{"formula": "amorphous ZrO2 covered by crystalline Cr3Ti, interfacial oxygen 2 nm⁻²", "xc": "ML-r2SCAN", "remark": "a learned potential made the glass", "work of separation W_sep without relaxation [J/m²]": 4.0}
{"formula": "Sn3Rh on amorphous HfO2", "xc": "ML-r2SCAN", "remark": "a learned potential made the glass", "work of separation W_sep without relaxation [J/m²]": 0.4}
{"formula": "amorphous ZrO2 covered by largely disordered Pd3Ni", "xc": "ML-r2SCAN", "remark": "a learned potential made the glass", "work of separation W_sep without relaxation [J/m²]": 1.5}
{"formula": "amorphous HfO2 covered by largely disordered Ca3Sc", "xc": "ML-r2SCAN", "remark": "a learned potential made the glass", "work of separation W_sep without relaxation [J/m²]": 3.5}
{"formula": "amorphous HfO2 covered by crystalline TaV", "xc": "ML-r2SCAN", "remark": "a learned potential made the glass", "work of separation W_sep without relaxation [J/m²]": 3.6}
{"formula": "amorphous ZrO2 covered by crystalline TcBa", "xc": "ML-r2SCAN", "remark": "a learned potential made the glass", "work of separation W_sep without relaxation [J/m²]": 2.8}
{"formula": "amorphous ZrO2 covered by largely disordered Pt3Y, interfacial oxygen 4.5 nm⁻²", "xc": "ML-r2SCAN", "remark": "a learned potential made the glass", "work of separation W_sep without relaxation [J/m²]": 3.8}
{"formula": "amorphous HfSiO4 covered by crystalline CuZr", "xc": "ML-r2SCAN", "remark": "a learned potential made the glass", "work of separation W_sep without relaxation [J/m²]": 2.7}
{"formula": "amorphous ZrO2 covered by Ca3Nb", "xc": "ML-r2SCAN", "remark": "a learned potential made the glass", "work of separation W_sep without relaxation [J/m²]": 3.5}
{"formula": "amorphous ZrO2 covered by AlSi3, interfacial oxygen 4.5 nm⁻²", "xc": "ML-r2SCAN", "remark": "a learned potential made the glass", "work of separation W_sep without relaxation [J/m²]": 3.3}
{"formula": "amorphous ZrO2 covered by PbTi", "xc": "ML-r2SCAN", "remark": "a learned potential made the glass", "work of separation W_sep without relaxation [J/m²]": 1.4}
{"formula": "amorphous HfSiO4 covered by largely disordered Al3Ti", "xc": "ML-r2SCAN", "remark": "a learned potential made the glass", "work of separation W_sep without relaxation [J/m²]": 1.4}